Rough figures, taken from calculations and perturbed at random

SrTiO3 (I4/mcm), Au migration by the interstitial mechanism, tetragonal, charge +1 by approximate r2SCAN => 3D migration barrier 1.46 eV
SnO (P4/nmm), Ag migration by the interstitial mechanism, tetragonal, charge +1 by approximate r2SCAN => migration energy in the (0 0 1) plane 0.32 eV
hexagonal BN, Ta<sub>i</sub> migration, doubly positive, unpaired electrons: 3 by approximate HSE06 => migration energy in the (0 0 1) plane 1.85 eV
cuprite Cu<sub>2</sub>O, Zn at the Cu position adjacent to Mg at the Cu position by approximate HSE06 (remark: the host may rearrange around Mg_Cu–Zn_Cu(0)) => binding energy for Mg<sub>Cu</sub><sup>0</sup> + Zn<sub>Cu</sub><sup>0</sup> ⇌ (Mg<sub>Cu</sub>-Zn<sub>Cu</sub>)<sup>0</sup> (positive means attraction) 1.42 eV
GaP, vacancy on the Ga sublattice adjacent to Cd at the Ga position by approximate HSE06 (remark: Cd_Ga–v_Ga can rearrange into a lower defect) => trap level E<sub>t</sub> − E<sub>v</sub> (3−/4−) 1.78 eV
rutile GeO<sub>2</sub> (P4<sub>2</sub>/mnm, no. 136), Si at the Ge position adjacent to Al at the Ge position by approximate HSE06 => trap level E<sub>t</sub> − E<sub>v</sub> (0/−) 0.14 eV
cubic Y<sub>2</sub>O<sub>3</sub> (Ia-3, no. 206), Si at the Y position adjacent to Ca at the Y position by approximate HSE06 (remark: the host may rearrange around Ca_Y–Si_Y(+2)) => trap level E<sub>t</sub> − E<sub>v</sub> (2+/+) 0.37 eV
hexagonal La<sub>2</sub>O<sub>3</sub> (P-3m1, no. 164), vacancy on the O sublattice adjacent to N at the O position by approximate HSE06 (remark: a level of N_O–v_O may be missing) => trap level E<sub>t</sub> − E<sub>v</sub> (−/2−) 4.99 eV
C (Fd-3m), Fe migration by the interstitial mechanism, diamond-cubic, charge 0, unpaired electrons: 2 by approximate r2SCAN => 3D migration barrier 0.99 eV
beta-Ga2O3 (C2/m), N on O's site by approximate HSE06 => trap level E<sub>t</sub> − E<sub>v</sub> (2+/+) 1.28 eV
ordered Hf<sub>0.5</sub>Zr<sub>0.5</sub>O<sub>2</sub> (Pc, no. 7), N at the O position adjacent to La at the Zr position, an ordered alloy by approximate HSE06 => binding energy for neutral pair from neutral constituents (positive means attraction) 1.44 eV
WS2 (P63/mmc), Mg migration by the interstitial mechanism, bulk 2H, charge +2 by approximate HSE06 => migration energy in the (0 0 1) plane 1.24 eV
fluorite-type NiSi<sub>2</sub>, F<sub>i</sub> migration by approximate r2SCAN => 3D migration barrier 0.92 eV
Si, substitutional In adjacent to substitutional B by approximate HSE06 => binding energy for B<sub>Si</sub><sup>-</sup> + In<sub>Si</sub><sup>0</sup> + h⁺ ⇌ (B<sub>Si</sub>-In<sub>Si</sub>)<sup>0</sup> (positive means attraction) 0.58 eV
wurtzite GaN (P63mc), Si on Ga's site next to a vacancy of N by approximate HSE06 => binding energy for Si<sub>Ga</sub><sup>+</sup> + V<sub>N</sub><sup>+</sup> ⇌ (Si<sub>Ga</sub>-V<sub>N</sub>)<sup>2+</sup> (positive means attraction) -1.31 eV
InGaZnO4 (P2/m), Sb migration by the interstitial mechanism, ordered crystalline, charge +3 by approximate HSE06 (remark: In r2SCAN a form with the displaced host atom further from the guest, or the host further rearranged, lies up to 0.3 eV below the lowest compact form) => [0 1 0] migration barrier 2.08 eV
monoclinic ZrO2 (P21/c), Al on Zr's site next to Ge on Zr's site by approximate HSE06 => trap level E<sub>t</sub> − E<sub>v</sub> (0/−) 0.63 eV
anatase TiO<sub>2</sub>, La<sub>i</sub> migration, triply positive by approximate HSE06 => migration energy in the (0 0 1) plane 1.7 eV
ZnO, Na at the Zn position adjacent to Ag at the Zn position by approximate HSE06 (remark: a level of Na_Zn may be missing) => binding energy for Fermi level in the middle of the gap (positive means attraction) -0.19 eV
hafnon (HfSiO<sub>4</sub>), vacancy on the Si sublattice adjacent to P at the Si position by approximate HSE06 (remark: P_Si–v_Si can rearrange into a lower defect; v_Si(0) can rearrange into a lower defect; v_Si can rearrange into a lower defect) => binding energy for neutral pair from neutral constituents (positive means attraction) 4.84 eV
wurtzite AlN (P63mc), B on Al's site next to Y on Al's site by approximate HSE06 => binding energy for B<sub>Al</sub><sup>0</sup> + Y<sub>Al</sub><sup>0</sup> + e⁻ ⇌ (B<sub>Al</sub>-Y<sub>Al</sub>)<sup>-</sup> (positive means attraction) 0.58 eV
rutile SnO<sub>2</sub> (P4<sub>2</sub>/mnm, no. 136), Sb at the Sn position adjacent to Al at the Sn position by approximate HSE06 => binding energy for Fermi level at the conduction band minimum (positive means attraction) 0.52 eV
GaAs, As-on-Ga antisite defect by approximate HSE06 => trap level E<sub>t</sub> − E<sub>v</sub> (+/0) 0.94 eV
m-HfO<sub>2</sub>, F at the O position adjacent to Al at the Hf position by approximate HSE06 => trap level E<sub>t</sub> − E<sub>v</sub> (+/0) 0.91 eV
Ni, H<sub>i</sub> migration by approximate r2SCAN => 3D migration barrier 0.87 eV
beta-Si<sub>3</sub>N<sub>4</sub>, P at the Si position adjacent to O at the N position by approximate HSE06 => trap depth E<sub>c</sub> − E<sub>t</sub> (2+/0) 3.86 eV
wurtzite BeO, Ni<sub>i</sub> migration, doubly positive, unpaired electrons: 2 by approximate HSE06 => migration energy in the (0 0 1) plane 1.21 eV
bixbyite In2O3 (Ia-3), C on O's site next to W on In's site by approximate HSE06 (remark: a level of C_O–W_In may be missing) => trap depth E<sub>c</sub> − E<sub>t</sub> (3+/+) 0.95 eV
Ge, Mn<sub>i</sub> migration, singly positive, unpaired electrons: 4 by approximate r2SCAN (remark: At the lowest form or the saddle a carrier is only weakly bound, and spreads over much of the supercell) => 3D migration barrier 0.28 eV
LaAlO3 (R-3c), S migration by the interstitial mechanism, rhombohedral, charge +2 by approximate HSE06 => [1 2 -1] migration barrier 1.26 eV
4H-SiC, Mg at the Si position adjacent to B at the Si position by approximate HSE06 (remark: B_Si–Mg_Si can rearrange into a lower defect) => trap level E<sub>t</sub> − E<sub>v</sub> (+/0) 0.2 eV
zircon-type ZrSiO<sub>4</sub>, Cl<sub>i</sub> migration, singly negative by approximate r2SCAN (remark: In r2SCAN a form with the displaced host atom further from the guest, or the host further rearranged, lies up to 0.5 eV below the lowest compact form) => [0 0 1] migration barrier 0.15 eV